A machine-learned model estimated all of the following values to approximate the stated functional; they are not calculations or measurements. Some random noise has been added.

Estimated incremental interstitial binding energy for the defect in Ge made by adding interstitial Ni to the vacancy-centred Si4V cluster (remark: all defects neutral) (ML-predicted HSE06): about 4.0 eV.
Using ML-predicted HSE06, we find that the pair binding strength (energy by which the neutral pair lies below its separate neutral constituents) for the nearest-neighbour configuration of a single Pt atom replacing Ge and the Ag_i defect in Ge (Fd-3m) is 1.3 eV.
For a system consisting of Si (Fd-3m) containing one Ti atom in an interstitial position attached to the Bi3V cluster, the ML-predicted HSE06 attachment energy (one extra neutral interstitial joining a neutral cluster, positive if bound) is 1.6 eV.
ML-predicted HSE06 predicts the neutral-pair binding energy for the nearest-neighbour pair of an extra Ni atom between lattice sites and the Pt_i defect in germanium to be about 1.11 eV.
